Estimates, from a fitted model

For each compound: ML-estimated volume per atom [Å³]; ML-estimated formation enthalpy [eV/at.]; ML-estimated thermal conductivity [W/mK]; ML-estimated bulk modulus B [GPa]
CaCdSi, 22.6 -0.42 2.61 60
GeAg$_{2}$Au, 16.90 0.01 34.8 106
Rb$_{4}$K$_{2}$CuSi$_{2}$O$_{8}$, 18.04 -2.26 1.28 43.3
Eu$_{5}$C$_{2}$F$_{9}$, 15.87 -3.32 1.84 62
La3Cu4RhO10, 12.37 -2.11 1.85 134
K2Sr2Mn2O7, 14.28 -2.35 2.14 87
SrMnSbBr, 29.9 -1.24 2.28 31.8
TaGeRh, 15.29 -0.61 6.6 215
Cs2AgBi0.24Sb0.76Br6, 35.9 -1.23 0.353 22.8
Ti$_{1.3}$Zr$_{0.7}$SnC (space group P6$_{3}$/mmc, hexagonal), 15.70 -0.82 27.6 150
ordered Mg$_{0.5}$Cd$_{0.5}$GeAs$_{2}$, 24.6 -0.23 4.03 66
H$_{15}$Mo$_{3}$Cd$_{3}$O$_{4}$N$_{3}$, 10.25 -0.51 1.82 31.2
K$_{2}$CoC$_{4}$N$_{4}$, 18.44 -0.19 2.02 24.4
Na$_{7}$Te$_{4}$, 30.6 -1.04 2.05 22.3
Ca4PtSe6, 24.4 -1.60 0.99 51
Y$_{2}$NiO$_{4}$, 12.10 -3.10 3.62 152
CsLaBaTe$_{3}$, 43.3 -1.74 0.89 20.2
Rb$_{2}$Tl$_{2}$AgGe$_{2}$I$_{9}$, 39.6 -0.73 0.237 12.8
BaMo$_{2}$As$_{4}$O$_{16}$, 14.10 -1.81 2.14 52
Er4S3O4, 16.43 -3.22 3.76 111
TiNb2, 17.87 -0.03 15.9 145
CsGdO$_{2}$, 19.42 -2.91 2.18 76
OsLa6BaI12, 42.5 -1.58 0.51 19.1
CuCo, 11.46 0.07 106 155